Estimates, from a fitted model

For each compound: ML-estimated enthalpy of formation ΔH_f [eV/atom]; ML-estimated shear modulus [GPa]; ML-estimated bulk modulus B [GPa]
GeSb₄Se₇: -0.27 21 42.7
Rb₂SnI₄: -1.2 5.8 10.6
KCeCl₄: -2.6 11 26.9
Cmcm MgGa₂Cu: -0.19 38 75
Na₂Ho₂AuF₁₁: -3.2 23 54
AgCsSe2: -0.66 7.5 16.0
AsIr: -0.33 76 201
Pnma YFeS₃: -1.5 36 76